compound & space group & case & method & remark & result \\
\hline
ZnInGaTe2S2 & P1 & - & ML-G0W0 with spin-orbit coupling & - & estimated E_gap 2.28 eV \\
junction between InAs and In0.1875Al0.8125As0.5Sb0.5, coherently strained to (110)-oriented InAs & - & - & ML-HSE06 with spin–orbit coupling & this method failed a lab check & CBO (In0.1875Al0.8125As0.5Sb0.5 relative to InAs) 1.21 eV \\
BaCu2O2(100) contacted by Bi(0001) & - & - & ML-r²SCAN+rVV10 with HSE06 band edges & this method failed a lab check & Schottky barrier Φn 1.42 eV \\
a-Si0.6Al0.4O1.1N0.47 gate dielectric on Ge & - & - & ML-r²SCAN with hybrid band edges & a learned potential made the glass; this method failed a lab check & conduction-edge offset (barrier for electrons) 3.42 eV \\
DyAl3As4 & P-43m & - & ML-HSEsol & without LO-TO splitting & highest phonon wavenumber at q = 0 (without LO–TO splitting) 370 cm⁻¹ \\
C7H12N2O2 & P-1 & (010) surface & ML-r2SCAN meta-GGA & - & surface energy 0.07 J m-2 \\
non-crystalline Sr-Sn-Ga-O (cation ratio Sr:Sn:Ga = 57:23:20) & - & - & ML-r²SCAN+rVV10 & a learned potential made the glass & density (d) 5.08 g/cm3 \\
cubic C(100) with a PbS(100) overlayer & - & - & ML-r²SCAN+rVV10 & this method failed a lab check & work of separation per unit area 1.60 J m-2 \\
Cu2BeSiSe4 & I-42m & Al substituting for Si & ML-HSE06 hybrid DFT & further charges may be stable & ε(0/1-) − Ev 0.07 eV \\
TiRh2Al3 & P4/mmm & - & ML-r2SCAN meta-GGA & - & bulk modulus B 168 GPa \\
ordered ZnTe0.5Se0.5 & P3m1 & N substituting for Se & ML-r²SCAN+rVV10 with HSE06 band edges & further charges may be stable & ε(0/1-) − Ev 0.06 eV \\
CaMnZnP & P4/nmm & - & ML-r2SCAN meta-GGA & - & shear elastic modulus 26.9 GPa \\
Ti3Pt5 deposited on Si(110) & - & - & ML-r²SCAN with HSE06 band edges & this method failed a lab check & Schottky barrier Φn 0.61 eV \\
non-crystalline (Sn0.7Ti0.16Si0.14)O2 & - & - & ML-r²SCAN+rVV10 & a learned potential made the glass & Young modulus 115 GPa \\
MgW2O6 & Pmn21 & - & ML-r²SCAN+U & - & average electron effective mass 1.03 m₀ \\
Re(0001)/polar orthorhombic hafnia-structured HfO2(100) & - & - & ML-r²SCAN+rVV10 & this method failed a lab check & interface separation energy 1.76 J m-2 \\
Ca2FeSbO6 & P2_1/c & (010)-oriented surface, from the bulk band edges & ML-r2SCAN meta-GGA & - & ionization potential (IP) 6.63 eV \\
NiRh2Pt & P4mm & neutral missing Pt atom, Pt-rich & ML-r2SCAN meta-GGA & - & defect formation enthalpy ΔHf 1.98 eV \\
LaSiP3 & P21/c & O on P's site & ML-DD-RSH-CAM & further charges may be stable & ε(1+/0) − Ev 1.20 eV \\
iron in titanium at 400 K & - & - & ML-r2SCAN meta-GGA & - & GB segregation free energy -0.39 eV \\
Y6MgTi2O14 & P3 & - & ML-r2SCAN meta-GGA & - & mh* 6.2 m₀ \\
junction between GaAs and Al0.125Ga0.875As0.8125P0.1875, coherently strained to (001)-oriented InP & - & - & ML-HSE06 with spin–orbit coupling & this method failed a lab check & VBO (GaAs relative to Al0.125Ga0.875As0.8125P0.1875) 0.10 eV \\
Sr7H9CoWO7 & P-1 & - & ML-r²SCAN+U+rVV10 & - & average electron effective mass 4.9 m₀ \\
Sc5MnCo4Ru3Au & Cm & - & ML-r2SCAN meta-GGA & - & shear elastic modulus 50 GPa \\